Estimates for ideal, clean interfaces

Within ML-estimated r²SCAN+rVV10, Fm-3m RbBr(100) on P42/mnm SnO2(100) is found to have a work of separation of 0.4 J/m². LiAlO<sub>2</sub>(100) with an Au(001) overlayer was studied in ML-estimated r²SCAN+rVV10 (remark: this method failed a lab check: a work of adhesion's change between two substrates), where its work of separation equals 0.6 J/m². ScS(100) deposited on Cu<sub>3</sub>Ge(001) was studied in ML-estimated r²SCAN+rVV10, where its work of separation equals 1.4 J/m². FePt(001) deposited on Co<sub>2</sub>FeSi(100) was studied in ML-estimated r²SCAN+rVV10, where its work of separation equals 7.2 J/m². Within ML-estimated r²SCAN+rVV10, YGe(010) deposited on BaTi<sub>2</sub>O<sub>5</sub>(10-1) (remark: this method failed a lab check: work of separation) is found to have a work of separation of 1.6 J/m². Pnma HfSi(210) on I4/mmm Na2HgO2(001) was studied in ML-estimated r²SCAN+rVV10 (remark: this method failed a lab check: work of separation), where its work of separation equals 0.9 J/m². Within ML-estimated r²SCAN+rVV10, RuAl(100) deposited on Ga<sub>4</sub>GeO<sub>8</sub>(001) (remark: this method failed a lab check: work of separation) is found to have a work of separation of 2.5 J/m². Within ML-estimated r²SCAN+rVV10, Ta<sub>5</sub>Si<sub>3</sub>(101) deposited on Pd<sub>2</sub>B(110) is found to have a work of separation of 3.6 J/m². Within ML-estimated r²SCAN+rVV10, AuSn(10-11) deposited on Sc<sub>2</sub>O<sub>2</sub>S(0001) (remark: this method failed a lab check: work of separation) is found to have a work of separation of 0.5 J/m². P63/m Nb3Se4(10-10) on Pna21 CdP2(010) was studied in ML-estimated r²SCAN+rVV10 (remark: this method failed a lab check: work of separation), where its work of separation equals 1.2 J/m². Sb(01-15) deposited on BaNb<sub>4</sub>O<sub>6</sub>(001) was studied in ML-estimated r²SCAN+rVV10, where its work of separation equals 0.7 J/m². F-43m SiGe(110) on Fm-3m Mg2Sn(110) was studied in ML-estimated r²SCAN+rVV10, where its work of separation equals 1.4 J/m². ScGe<sub>2</sub>(021) deposited on OsSb<sub>2</sub>(010) was studied in ML-estimated r²SCAN+rVV10 (remark: this method failed a lab check: work of separation), where its work of separation equals 1.6 J/m². corundum-structured Ga<sub>2</sub>O<sub>3</sub>(11−20) with a La(111) overlayer was studied in ML-estimated r²SCAN+rVV10 (remark: this method failed a lab check: a work of adhesion's change between two substrates), where its work of separation equals 3.2 J/m². Within ML-estimated r²SCAN+rVV10, MgSe(100) deposited on InS(100) is found to have a work of separation of 0.5 J/m². Within ML-estimated r²SCAN+rVV10, InGaSb<sub>2</sub>(001) [zincblende (100)] deposited on BeO(11-20) is found to have a work of separation of 0.5 J/m². Cu<sub>2</sub>GeSe<sub>3</sub>(010) deposited on YPtSb(110) was studied in ML-estimated r²SCAN+rVV10, where its work of separation equals 1.5 J/m². Cmcm FeAl6(001) on Im-3m Ta(100) was studied in ML-estimated r²SCAN+rVV10, where its work of separation equals 4.2 J/m². Within ML-estimated r²SCAN+rVV10, HfW<sub>2</sub>(110) deposited on TiSi<sub>2</sub>(021) [Cmcm] is found to have a work of separation of 4.8 J/m². Within ML-estimated r²SCAN+rVV10, P41212 Ti5Si4(001) on P4/mmm Sr2Nb5O9(001) is found to have a work of separation of 2 J/m². Within ML-estimated r²SCAN+rVV10, MoP(10-11) deposited on Cr<sub>2</sub>AlC(0001) is found to have a work of separation of 4.8 J/m². Within ML-estimated r²SCAN+rVV10, P21/c Ca3WO6(10-1) on P-4m2 InGaP2(100) [zincblende (110)] is found to have a work of separation of 1.3 J/m². Within ML-estimated r²SCAN+rVV10, Hf(0001) deposited on Cu<sub>3</sub>Au(100) is found to have a work of separation of 4.2 J/m². Within ML-estimated r²SCAN+rVV10, Fm-3m Ca(110) on Fm-3m CaO(100) (remark: this method failed a lab check: work of separation) is found to have a work of separation of 0.6 J/m².